Machine-learning estimates, not calculations

Within ML-estimated r2SCAN+rVV10, a film of tetragonal BaTe2(112) on cubic ZnSe(110) is found to have an interfacial work of separation of 0.54 J m-2.
a film of cubic Y3Al5O12(110) on cubic Rb2Te(110) was studied in ML-estimated r2SCAN+rVV10, where its interfacial work of separation equals 1.08 J m-2.
Al3Sc(111) on MoSi2(101) (molybdenum disilicide structure) was studied in ML-estimated r2SCAN+rVV10 (remark: this method has passed no lab check, and failed one on pairs that react), where its interfacial work of separation equals 2.76 J m-2.
a film of orthorhombic GeS(001) on hexagonal SrIn2P2(0001) was studied in ML-estimated r2SCAN+rVV10, where its interfacial work of separation equals 0.89 J m-2.
a film of perovskite Ti3AlC(100) on trigonal HfTe2(0001) was studied in ML-estimated r2SCAN+rVV10, where its interfacial work of separation equals 1 J m-2.
a film of cubic CoAl(110) on cubic MgTe2(110) was studied in ML-estimated r2SCAN+rVV10 (remark: this method failed a lab check: work of separation), where its interfacial work of separation equals 1.67 J m-2.
a film of cubic YPd3(100) on cubic SrMg(100) was studied in ML-estimated r2SCAN+rVV10, where its interfacial work of separation equals 3.32 J m-2.
a film of fcc Pb(100) on wolframite InNbO4(11-1) was studied in ML-estimated r2SCAN+rVV10 (remark: this method failed a lab check: work of separation), where its interfacial work of separation equals 0.48 J m-2.
a film of fcc Cu(100) on C15 MgCu2(100) was studied in ML-estimated r2SCAN+rVV10, where its interfacial work of separation equals 3.27 J m-2.
Within ML-estimated r2SCAN+rVV10, a film of orthorhombic NbB(001) on hexagonal AuSn(10-11) is found to have an interfacial work of separation of 2.64 J m-2.
Fm-3m GeTe(100) on I-42m Ag2BaGeS4(001) was studied in ML-estimated r2SCAN+rVV10, where its interfacial work of separation equals 0.37 J m-2.
Within ML-estimated r2SCAN+rVV10, a film of rock-salt LiH(100) on monoclinic As2Te3(001) is found to have an interfacial work of separation of 0.31 J m-2.
Within ML-estimated r2SCAN+rVV10, P-3m1 SnSe2(0001) on P4mm BaTiO3(100) is found to have an interfacial work of separation of 0.51 J m-2.
Im-3m Fe(111) on Fm-3m Tl2PtCl6(111) was studied in ML-estimated r2SCAN+rVV10 (remark: this method failed a lab check: work of separation), where its interfacial work of separation equals 1.68 J m-2.
Within ML-estimated r2SCAN+rVV10, Pm-3m NbIr3(100) on Pca21 PtGeSe(010) (remark: this method failed a lab check: work of separation) is found to have an interfacial work of separation of 2.71 J m-2.
Within ML-estimated r2SCAN+rVV10, a film of tetragonal MnAl(001) on cubic TaC(100) is found to have an interfacial work of separation of 3.08 J m-2.
Within ML-estimated r2SCAN+rVV10, Pmmn RuB2(110) on P63/mmc Zr2InN(0001) is found to have an interfacial work of separation of 5.29 J m-2.
Pm-3m HfRu(110) on Fm-3m Rh(110) was studied in ML-estimated r2SCAN+rVV10, where its interfacial work of separation equals 5.18 J m-2.
a film of cubic PbTe(100) on tetragonal InGaAs2(100) [zincblende (110)] was studied in ML-estimated r2SCAN+rVV10, where its interfacial work of separation equals 0.44 J m-2.
a film of tetragonal Ir3Si(110) on hexagonal NbSi2(0001) was studied in ML-estimated r2SCAN+rVV10, where its interfacial work of separation equals 5.56 J m-2.
Ni(001)/YVO4(100) was studied in ML-estimated r2SCAN+rVV10 (remark: this method failed a lab check: a work of adhesion's change between two substrates), where its interfacial work of separation equals 1.21 J m-2.
Within ML-estimated r2SCAN+rVV10, P63/mmc Mo2GaC(0001) on Pm-3m NbO(100) is found to have an interfacial work of separation of 4.73 J m-2.
a film of rhombohedral RbDyO2(10-14) on chalcopyrite AgGaTe2(101) was studied in ML-estimated r2SCAN+rVV10, where its interfacial work of separation equals 0.46 J m-2.
Within ML-estimated r2SCAN+rVV10, P4/mmm TiAl(001) on Pm-3m NdHg(110) is found to have an interfacial work of separation of 2.76 J m-2.